Task: estimate the ML-DFT-HSE06 result for Ni on Ag's site in Ag2O [Pn-3m] (remark: further charges may be stable).
Answer: transition level ε(+/0) measured down from the CBM 0.46 eV